Surrogate-model predictions

Hf0.5Zr0.5O2 in hafnia's polar orthorhombic form, with Hf and Zr in alternate (001) planes, Si atom occupying a Hf site beside a P_Hf substitution / surrogate HSE06 (remark: shallow levels aren't counted) / E(+1/-1) − E_VBM 4.3 eV